# Approximate values from a learned model for materials that may not exist

ML-r²SCAN+rVV10 predicts that a-SnO2–TiO2 (82 mol% SnO2, 18 mol% TiO2) (remark: a learned potential made the glass) has a density of 6.2 g/cm³.
ML-r²SCAN+rVV10 gives amorphous Zn38In37S25 oxide (remark: a learned potential made the glass) a density of 5.3 g/cm³.
ML-r²SCAN+rVV10 gives amorphous W80Si20 oxide (remark: a learned potential made the glass) a density of 4.8 g/cm³.
ML-r²SCAN+rVV10 gives a-As21Sb28S51 (at.%) (remark: a learned potential made the glass) a density of 4.0 g/cm³.
ML-r²SCAN+rVV10 predicts that a-SiO2–ZnO–WO3–Ga2O3 (44.1 mol% SiO2, 25.8 mol% ZnO, 22.6 mol% WO3, 7.5 mol% Ga2O3) (remark: a learned potential made the glass) has a density of 4.1 g/cm³.
ML-r²SCAN+rVV10 gives a-WO3–SnO2–TeO2 (72 mol% WO3, 20 mol% SnO2, 8 mol% TeO2) (remark: a learned potential made the glass) a density of 5.7 g/cm³.
ML-r²SCAN+rVV10 predicts that a-GeO2–SiO2–Al2O3 (51.1 mol% GeO2, 42.6 mol% SiO2, 6.4 mol% Al2O3) (remark: a learned potential made the glass) has a density of 3.0 g/cm³.
ML-r²SCAN+rVV10 gives a-Al0.49P0.27Mg0.24O1.1N0.37 (remark: a learned potential made the glass) a density of 3.0 g/cm³.
ML-r²SCAN+rVV10 predicts that amorphous Si–Sr–Nb–O–N (30.8 at.% Si, 7.4 at.% Sr, 2.9 at.% Nb, 24.1 at.% O and 34.7 at.% N) (remark: a learned potential made the glass) has a density of 3.4 g/cm³.
ML-r²SCAN+rVV10 predicts that amorphous Ge37Ti24Te21Nb18 oxide (remark: a learned potential made the glass) has a density of 4.4 g/cm³.
ML-r²SCAN+rVV10 gives a-SnO2–HfO2 (78 mol% SnO2, 22 mol% HfO2) (remark: a learned potential made the glass) a density of 7.2 g/cm³.
ML-r²SCAN+rVV10 predicts that amorphous Hf45Zr30Si18Al7 oxide (remark: a learned potential made the glass) has a density of 6.6 g/cm³.
ML-r2SCAN meta-GGA gives amorphous Al47Co35B8Ta10 (remark: a learned potential made the glass) a density of 6.8 g/cm³.
ML-r²SCAN+rVV10 gives a-TeO2–ZnO (87 mol% TeO2, 13 mol% ZnO) (remark: a learned potential made the glass) a density of 5.6 g/cm³.
ML-r²SCAN+rVV10 gives a-Si11Sb8Te40Se41 (at.%) (remark: a learned potential made the glass) a density of 4.8 g/cm³.
ML-r²SCAN+rVV10 gives a-As28Te29Se43 (at.%) (remark: a learned potential made the glass) a density of 4.9 g/cm³.
ML-r2SCAN meta-GGA gives a-Fe56Nb11B28N5 (at.%) (remark: a learned potential made the glass) a density of 7.2 g/cm³.
ML-r²SCAN+rVV10 predicts that a-Al0.75Hf0.16Si0.09O0.65N0.65 (remark: a learned potential made the glass) has a density of 4.5 g/cm³.
ML-r²SCAN+rVV10 gives amorphous B67Ca31Zr2 oxynitride with 18% N (remark: a learned potential made the glass) a density of 2.5 g/cm³.
ML-r²SCAN+rVV10 predicts that amorphous Hf91Zr9 oxynitride with 50% N (remark: a learned potential made the glass) has a density of 9.7 g/cm³.
ML-r²SCAN+rVV10 gives amorphous Zn56Ti21W19Bi4 oxide (remark: a learned potential made the glass) a density of 5.8 g/cm³.
ML-r²SCAN+rVV10 predicts that amorphous Ge16In32As16Te36 (remark: a learned potential made the glass) has a density of 5.9 g/cm³.
ML-r²SCAN+rVV10 gives a-SnO2–In2O3–Al2O3 (82.4 mol% SnO2, 10 mol% In2O3, 7.6 mol% Al2O3) (remark: a learned potential made the glass) a density of 6.3 g/cm³.
ML-r²SCAN+rVV10 predicts that a-Ge56Te22Se6S16 (at.%) (remark: a learned potential made the glass) has a density of 4.9 g/cm³.